Estimates from a network trained on simulations for possibly hypothetical materials (not calculations).

hexagonal Al (P6_3/mmc, no. 194), isolated S solute atom; ML-r2SCAN; heat of solution from its element 0.77 eV
Cu11Ga (Cmmm); ML-r2SCAN; plasma frequency 7.88 eV
Al0.3125Ga0.6875As0.75Sb0.25–AlAsSb (Sb fraction 0.4375) heterointerface grown on AlP0.625Sb0.375(001); ML-HSE06 + SOC (remark: this method failed a lab check); electron barrier from the first layer into the second -0.08 eV
hexagonal Fe (P6_3/mmc, no. 194), isolated Se solute atom; ML-r2SCAN; heat of solution from its element 0.84 eV